# Machine-learning estimates for materials that may not exist

| crystal | space group | case | method | formation energy [eV] |
|---|---|---|---|---|
| SrTe | P63/mmc | neutral Te vacancy, Te-rich | ML-r2SCAN | 4.6 |
| rhombohedral Li3RhO3 | R-3 | neutral rhodium vacancy defect (Vac_Rh), rhodium-rich environment | ML-r2SCAN | 2.2 |
| hexagonal Sr3FeN3 | P63/m | neutral nitrogen vacancy defect (Vac_N), nitrogen-rich environment | ML-r2SCAN | 2.2 |
| TiNi2 | Immm | neutral Ti vacancy, Ti-rich | ML-r2SCAN | 3.0 |